the β-AlIn0.25Ga0.75O3–β-AlIn0.5Ga0.5O3 heterointerface, strained to β-Al0.25Ga1.75O3 (010) was studied in an ML model of a dielectric-dependent hybrid with spin–orbit coupling (remark: this method failed a lab check), where its valence band offset of β-AlIn0.25Ga0.75O3 with respect to β-AlIn0.5Ga0.5O3 equals -0.05 eV.
Within an ML model of a dielectric-dependent hybrid with spin–orbit coupling, the KNbO3–SrHfO3 heterointerface, strained to SrTiO3 (001) (remark: this method failed a lab check) is found to have a valence band offset of KNbO3 with respect to SrHfO3 of 0.28 eV.
Within an ML model of a dielectric-dependent hybrid with spin–orbit coupling, Ba0.5Sr0.5TiO3/Sr0.5Pb0.5SnO3 on BaZr0.75Sn0.25O3(001) (remark: this method failed a lab check) is found to have a valence band offset of Ba0.5Sr0.5TiO3 with respect to Sr0.5Pb0.5SnO3 of 0.15 eV.
Within an ML model of a dielectric-dependent hybrid with spin–orbit coupling, the PbHfO3–SrHfO3 heterointerface, strained to BaSnO3 (001) (remark: this method failed a lab check) is found to have a valence band offset of PbHfO3 with respect to SrHfO3 of 1.19 eV.